1. Y4CdTe3 (Pm-3m): ML-r2SCAN+rVV10 G 33 GPa
2. Ba4CaMgU2O12 (#14): ML-DFT-r2SCAN estimated energy gap 2.3 eV
3. Al-Sr-Si-O glass (cation ratio Al:Sr:Si = 53:24:23): ML-r2SCAN with HSE06's shift (remark: a learned potential made the glass; this method failed a lab check) estimated Tauc gap 5.8 eV
4. NiTe8 (Fmmm), (013) surface: ML-r2SCAN+rVV10 E_vac − E_F 4.7 eV
5. Hf-Y-Al-O glass (cation ratio Hf:Y:Al = 47:39:14): ML-DFT-r2SCAN (remark: a learned potential made the glass) ε(0) 18
6. Pnma GaO2H(100) on P-3m1 Sb2Te(0001): ML-r2SCAN+rVV10 (remark: this method failed a lab check) separation work 0.3 J m-2
7. Al2SnS4 (P4/n), S vacancy: ML-r2SCAN+rVV10 with HSE06 band edges (remark: further charges may be stable) trap level E_t − E_v (-/0) 1.9 eV
8. SrLa2Te4 (R-3m): ML-r2SCAN+rVV10 K_0 29 GPa